Machine-learning estimates, not calculations

InP(100) (F-43m) on a ZnSe2(100) (Pa-3) substrate was studied in surrogate r²SCAN+rVV10, where its ideal work of separation equals 0.69 J/m^2.
Fm-3m Ni(100) on I4/mcm BaTe2(101) was studied in surrogate r²SCAN+rVV10 (remark: this method failed a lab check: work of separation), where its ideal work of separation equals 2.16 J/m^2.
Zr3O(10-11) (R-3c) on a PrHg(100) (Pm-3m) substrate was studied in surrogate r²SCAN+rVV10, where its ideal work of separation equals 2.62 J/m^2.
Ti2InN(0001) (P63/mmc) on a Pt2Ge3(100) (Pnma) substrate was studied in surrogate r²SCAN+rVV10, where its ideal work of separation equals 4.34 J/m^2.
Pm-3m HfIr3(111) on Fm-3m Ca(100) was studied in surrogate r²SCAN+rVV10, where its ideal work of separation equals 2.62 J/m^2.
Fm-3m TaC(100) on R-3m BaGeF6(10-10) was studied in surrogate r²SCAN+rVV10 (remark: this method failed a lab check: work of separation), where its ideal work of separation equals 0.74 J/m^2.
Mg(0001) (P63/mmc) on a Li(100) (Im-3m) substrate was studied in surrogate r²SCAN+rVV10, where its ideal work of separation equals 1.02 J/m^2.
Within surrogate r²SCAN+rVV10, Sc2C(0001) (P-3m1) on an AlTi4N3(0001) (P63/mmc) substrate is found to have an ideal work of separation of 3.15 J/m^2.
I41/amd Sn(110) on R-3m Ba3P2O8(0001) was studied in surrogate r²SCAN+rVV10 (remark: this method failed a lab check: work of separation), where its ideal work of separation equals 0.29 J/m^2.
Ga(010) on a HfSi(210) (FeB structure) substrate was studied in surrogate r²SCAN+rVV10 (remark: this method has passed no lab check, and failed one on pairs that react), where its ideal work of separation equals 2.07 J/m^2.
Within surrogate r²SCAN+rVV10, ZrSi2(010) (Cmcm) on a K(100) (Im-3m) substrate is found to have an ideal work of separation of 1.27 J/m^2.
Within surrogate r²SCAN+rVV10, CoAl(110) (Pm-3m) on a Bi2TeO5(100) (Aem2) substrate (remark: this method failed a lab check: work of separation) is found to have an ideal work of separation of 0.99 J/m^2.
SrSn(010) (Cmcm) on a HoTl(111) (Pm-3m) substrate was studied in surrogate r²SCAN+rVV10, where its ideal work of separation equals 1.23 J/m^2.
Within surrogate r²SCAN+rVV10, NdTe(100) (Fm-3m) on a CeO2(111) (Fm-3m) substrate (remark: this method failed a lab check: work of separation) is found to have an ideal work of separation of 1.46 J/m^2.
Within surrogate r²SCAN+rVV10, In(101) (I4/mmm) on a Cu(100) (Fm-3m) substrate is found to have an ideal work of separation of 2.13 J/m^2.
Ti2O(01-11) (P-3m1) on an Ag(110) (Fm-3m) substrate was studied in surrogate r²SCAN+rVV10, where its ideal work of separation equals 2.24 J/m^2.